ML-DFT-r2SCAN predicts that Si<sub>3</sub>H<sub>12</sub>N<sub>3</sub>O<sub>2</sub> (space group P-1) has a r²SCAN energy gap without spin-orbit interaction of 5.29 eV.

ML-DFT-r2SCAN predicts that KAgThSe<sub>3</sub> (space group Cmcm) has a r²SCAN energy gap without spin-orbit interaction of 2.31 eV.

ML-DFT-r2SCAN predicts that K<sub>3</sub>Ru<sub>2</sub>Cl<sub>9</sub> (space group P6<sub>3</sub>/mmc) has a r²SCAN energy gap without spin-orbit interaction of 0.59 eV.

ML-DFT-r2SCAN predicts that K<sub>3</sub>Rb<sub>3</sub>La<sub>2</sub>Sb<sub>4</sub>O<sub>12</sub> (space group P2<sub>1</sub>/c) has a r²SCAN energy gap without spin-orbit interaction of 3.10 eV.

ML-DFT-r2SCAN gives AgBiIn<sub>4</sub>O<sub>8</sub> (space group R3m) a r²SCAN energy gap without spin-orbit interaction of 0.74 eV.

ML-DFT-r2SCAN gives Rb<sub>4</sub>CdSb<sub>2</sub>Cl<sub>12</sub> (space group R-3m) a r²SCAN energy gap without spin-orbit interaction of 2.78 eV.

ML-DFT-r2SCAN predicts that K2SrCdBr6 (space group P21/c) has a r²SCAN energy gap without spin-orbit interaction of 4.05 eV.

ML-DFT-r2SCAN gives WH<sub>14</sub>C<sub>10</sub>O<sub>4</sub> (space group P-1) a r²SCAN energy gap without spin-orbit interaction of 1.94 eV.

ML-DFT-r2SCAN gives C<sub>16</sub>H<sub>18</sub> (space group C2/c) a r²SCAN energy gap without spin-orbit interaction of 4.14 eV.

ML-DFT-r2SCAN gives C<sub>12</sub>H<sub>10</sub>Cl<sub>2</sub>N<sub>2</sub> (space group P2<sub>1</sub>/c) a r²SCAN energy gap without spin-orbit interaction of 3.07 eV.

ML-DFT-r2SCAN gives NaBiHgBr<sub>6</sub> (space group P312) a r²SCAN energy gap without spin-orbit interaction of 2.73 eV.

ML-DFT-r2SCAN predicts that TaTl<sub>20</sub>AgH<sub>16</sub>N<sub>6</sub>O<sub>4</sub> (space group P2/c) has a r²SCAN energy gap without spin-orbit interaction of 0.66 eV.

ML-DFT-r2SCAN predicts that Al2F3 (space group C2/m) has a r²SCAN energy gap without spin-orbit interaction of 1.35 eV.

ML-DFT-r2SCAN gives Cs3Ca2F7 (space group P-1) a r²SCAN energy gap without spin-orbit interaction of 7.13 eV.

ML-DFT-r2SCAN predicts that Ga<sub>2</sub>SbTe<sub>4</sub> (space group Pmm2) has a r²SCAN energy gap without spin-orbit interaction of 0.79 eV.

ML-DFT-r2SCAN predicts that RbNa<sub>2</sub>SbBr<sub>6</sub> (space group P2<sub>1</sub>) has a r²SCAN energy gap without spin-orbit interaction of 3.28 eV.

ML-DFT-r2SCAN gives AcSbO<sub>3</sub> (space group P2<sub>1</sub>/m) a r²SCAN energy gap without spin-orbit interaction of 2.19 eV.

ML-DFT-r2SCAN gives CsRbAl<sub>9</sub>SnSe<sub>9</sub> (space group C2/m) a r²SCAN energy gap without spin-orbit interaction of 0.92 eV.

ML-DFT-r2SCAN predicts that Hf<sub>4</sub>H<sub>6</sub>O<sub>2</sub>P<sub>4</sub> (space group P-1) has a r²SCAN energy gap without spin-orbit interaction of 0.72 eV.

ML-DFT-r2SCAN predicts that TlNiO3Cl (space group P21/m) has a r²SCAN energy gap without spin-orbit interaction of 0.51 eV.

ML-DFT-r2SCAN predicts that Li<sub>12</sub>Ga<sub>3</sub>RhF<sub>24</sub> (space group P2<sub>1</sub>/c) has a r²SCAN energy gap without spin-orbit interaction of 2.93 eV.

ML-DFT-r2SCAN gives CsCoW2O8 (space group P-3m1) a r²SCAN energy gap without spin-orbit interaction of 2.34 eV.

ML-DFT-r2SCAN predicts that Na<sub>2</sub>Cr<sub>2</sub>SnF<sub>12</sub> (space group P-3m1) has a r²SCAN energy gap without spin-orbit interaction of 3.59 eV.

ML-DFT-r2SCAN gives Cs6Ba3SnF14 (space group P21) a r²SCAN energy gap without spin-orbit interaction of 4.48 eV.